Machine-learning estimates, not calculations

monoclinic HfO2, substitutional Ca on the Hf site and interstitial C side by side by surrogate HSE06 (remark: shallow levels aren't counted) -> -3/-4 ionization level above the VBM 4.26 eV
wurtzite GaN [P63mc], nearest-neighbour configuration of Ti at a site normally held by Ga and Li at a site normally held by Ga by ML-estimated HSE06 -> binding energy (attraction positive) for Li_Ga(0) + Ti_Ga(+1) → Li_Ga–Ti_Ga(+1) 0.36 eV
4H-SiC [P63mc], substitutional Al on the C site in the first coordination shell of the Bi-on-C substitution by ML-predicted HSE06 (remark: shallow levels aren't counted) -> position of the +1/0 level above the VBM 1.28 eV
Al2O3, P_int [+3], corundum by ML-r2SCAN -> rate-limiting migration barrier 2.77 eV
Si [Fd-3m], +1 state of the Zn interstitial, diamond-cubic by estimated HSE06 -> diffusion barrier 0.48 eV